{"formula": "monoclinic WVSrO6", "sg": "C2, No. 5", "xc": "ML-r²SCAN+U shifted to the HSE06 gap", "birefringence at long wavelengths": 0.212}
{"formula": "monoclinic Ho2Se", "sg": "C2/c, No. 15", "xc": "ML-DFT-r2SCAN", "Debye temperature [K]": 228}
{"formula": "monoclinic GdKBr4", "sg": "C2/c, No. 15", "xc": "ML-r²SCAN + SOC", "r2SCAN gap with the coupling [eV]": 3.32}
{"formula": "cubic rhodium tribromide (RhBr3)", "sg": "Fd-3m, No. 227", "xc": "ML-DFT-r2SCAN", "electron polaron mass [m_e]": 1.44}
{"formula": "rhombohedral RhTb7Br12", "sg": "R-3, No. 148", "xc": "ML-r²SCAN+rVV10 shifted to the HSE06 gap", "refractive index at 589 nm": 2.00}
{"formula": "tetragonal Cu5Se4S", "sg": "I4/mmm, No. 139", "xc": "ML-r²SCAN+rVV10", "vibrational free energy (200 K) [meV/atom]": -1.8}
{"formula": "cubic magnesium silicofluoride (MgSiF6)", "sg": "Pn-3, No. 201", "xc": "ML-DFT-r2SCAN", "refractive index": 1.372}
{"formula": "triclinic AuNiY4", "sg": "P-1, No. 2", "xc": "ML-DFT-r2SCAN", "formation energy with spin-orbit coupling [eV/atom]": -0.43}
{"formula": "orthorhombic Ag7Tc3Ga16Al8Sr3", "sg": "Imm2, No. 44", "xc": "ML-DFT-r2SCAN", "states at the Fermi level [per eV per atom]": 0.278}
{"formula": "CaSeBr6", "sg": "R-3m", "xc": "ML-r²SCAN shifted to the HSE06 gap", "direct absorption at 589 nm [per μm]": 0.0}
{"formula": "Au5Ga6", "sg": "Cmmm", "xc": "ML-DFT-r2SCAN", "hydrostatic bulk modulus [GPa]": 95}
{"formula": "triclinic C16H14HgO7", "sg": "P-1, No. 2", "xc": "ML-r²SCAN+rVV10 shifted to the HSE06 gap", "birefringence at 589 nm": 0.50}